Source of all values: a machine-learned model estimating the named method's output, not calculations or measurements. Some random noise has been added.

The neutral-state binding energy obtained with estimated HSE06 for the first-neighbour pair formed by the C_N substitutional defect and one Se atom in place of a host N atom in β-Si3N4 is 4.22 eV.
At the estimated HSE06 level, the defect binding energy (pair and separate parts all uncharged, positive means bound) for the nearest-neighbour pair of the Cu interstitial and a single Zn interstitial in bulk hexagonal BN is 2.1 eV.
Estimated r2SCAN+rVV10 | the Fe(110)/RuSi(110) (caesium chloride structure) stack with an amount of S equivalent to 3/4 ML between the layers (remark: this method has passed no lab check, and failed one on pairs that react) | relaxed film-substrate work of separation | 0.96 J/m²
For Na at a site normally held by Ge and Mg substituting for Si in adjacent positions in the SiGe, ordered as zinc blende (the real alloy is random) lattice, estimated HSE06 gives the neutral-pair binding energy (positive when the pair is more stable than its separate neutral parts) as 2.11 eV.
The estimated r2SCAN dopant segregation energy (positive if the dopant prefers the semiconductor interior to every interface site) for substitutional As at an interface site in the Mo3Ge (A15)/Si(001) stack (remark: an idealized interface) is about -1.1 eV.
